Machine-learning estimates, not calculations

Task: estimate the ML-estimated r2SCAN+rVV10 result for P-3m1 Ag2F(01-11) on C2/c Ta6S(001).
Answer: separation work 3.4 J/m^2

Task: estimate the ML-estimated r2SCAN+rVV10 result for an ErSb(100)/LaNi$_{2}$(111) junction.
Answer: separation work 1.66 J/m^2

Task: estimate the ML-estimated r2SCAN+rVV10 result for R-3m PdCoO2(0001) on I4/mmm TiH2(112).
Answer: separation work 4.2 J/m^2

Q: What does ML-estimated r2SCAN+rVV10 give for a Nb(111)/Lu(0001) junction?
A: The separation work is 3.3 J/m^2.